All values below are estimates from a machine-learned model of what the named method would give, not calculations or measurements. Some random noise has been added.

The bulk-to-interface transfer energy (dopant energy at the best interface site minus that in the semiconductor) obtained with ML-r²SCAN for the HfSi2/Ge (100) interface with a single Se atom replacing Ge (remark: an idealized interface) is -3.28 eV.
What does ML-r²SCAN give for the interface segregation energy (lowest-energy interface site minus semiconductor bulk site) of the CuZn (relaxed from COD 9008814)/Ge (111) interface with the N interstitial (remark: an idealized interface)? -1.2 eV.
The ML-r²SCAN interfacial segregation energy (energy at the preferred interface site, taking the semiconductor interior as zero) for N on a host lattice site at the junction of TaGe2 and Ge (110) (remark: an idealized interface) is -2.8 eV.
Going by ML-r²SCAN, the interface segregation energy (lowest-energy interface site minus semiconductor bulk site) for one Mn atom in an interstitial position located at the Ge (100)/ErSi (CrB type) boundary (remark: an idealized interface) should be about -2.4 eV.
The ML-r²SCAN number for the bulk-to-interface transfer energy (dopant energy at the best interface site minus that in the semiconductor) of Pt3Sn on Ge (100) with an extra C atom between lattice sites at the interface (remark: an idealized interface) is -2.58 eV.
